Surrogate-model predictions

Calculations on a fluorine atom occupying an oxygen lattice site complexed with a calcium atom occupying a silicon lattice site (F$_{\mathrm{O}}$–Ca$_{\mathrm{Si}}$) in low quartz (silicon(IV) oxide) with ML-estimated HSE06 yield a pair binding energy for p-type limit, E$_{F}$ = E$_{v}$ (isolated defects minus complex) of 1.35 eV.